Estimates for ideal, clean interfaces

crystal; functional; remark; ideal work of separation (W_sep) [J/m²]
R-3m Ba3V2O8(0001) on R-3 CaPtF6(01-12); ML-r2SCAN+rVV10; -; 0.4
cubic ScPt(110)/hexagonal nickel arsenide (101̄1) stack; ML-r2SCAN+rVV10; -; 2.6
cubic Co₂FeSi(110)/rhombohedral molybdenum disulfide (0001) stack; ML-r2SCAN+rVV10; this method failed a lab check: work of separation; 1
cubic PtIn₂(110)/cubic Ir₃Ge₇(110) stack; ML-r2SCAN+rVV10; -; 2.3
tetragonal dititanium nitride (111)/cubic trivanadium silicide (100) stack; ML-r2SCAN+rVV10; -; 4.1
tetragonal zinc tin phosphide (110)/cubic indium phosphide (110) stack; ML-r2SCAN+rVV10; -; 1.7
monoclinic niobium diantimonide (001)/cubic Sc₄C₃(110) stack; ML-r2SCAN+rVV10; this method failed a lab check: work of separation; 2.5
hexagonal niobium gallium carbide (0001)/hexagonal terbium(101̄1) stack; ML-r2SCAN+rVV10; -; 3.1
P21/c Pb2O3(10-1) on Fm-3m NaCl(100); ML-r2SCAN+rVV10; -; 0.4
orthorhombic zirconium disilicide (001)/orthorhombic zirconium monosilicide (010) stack; ML-r2SCAN+rVV10; -; 2.5
trigonal CuScS₂(112̄0)/orthorhombic magnesium heptaboride (011) stack; ML-r2SCAN+rVV10; -; 1.9
P63/mcm Zr5Si3(0001) on P-3m1 La2O3(0001); ML-r2SCAN+rVV10; this method failed a lab check: work of separation; 1.8
cubic potassium(110)/tetragonal PdHg(110) stack; ML-r2SCAN+rVV10; -; 1.1
Im-3m Ir3Ge7(100) on Fm-3m TbTe(100); ML-r2SCAN+rVV10; -; 1.5
monoclinic tantalum trisulfide (102̄)/hexagonal niobium nitride (101̄0) stack; ML-r2SCAN+rVV10; -; 0.3
cubic niobium-germanium(100)/cubic cobalt(100) stack; ML-r2SCAN+rVV10; -; 4.3
cubic titanium carbide (100)/trigonal tantalum hemicarbide (0001) stack; ML-r2SCAN+rVV10; -; 4.4
tetragonal thorium tetrachloride (001)/tetragonal Cs₂HgO₂(001) stack; ML-r2SCAN+rVV10; -; 0.3
Fm-3m Ni(100) on Pm-3m HfRu(111); ML-r2SCAN+rVV10; -; 4.2
cubic silicon(100)/cubic SrN₂O₆(100) stack; ML-r2SCAN+rVV10; -; 1.6
C2/m TiO(20-1) on Cmme Pb2OClF(010); ML-r2SCAN+rVV10; this method failed a lab check: work of separation; 0.6
orthorhombic rhodium(III) sulfide (010)/cubic zinc ferrite (110) stack; ML-r2SCAN+rVV10; -; 1.3
Pm-3m LaZn(100) on Im-3m V(100); ML-r2SCAN+rVV10; -; 3.1
cubic YZn(100)/cubic TmAu(111) stack; ML-r2SCAN+rVV10; -; 2.6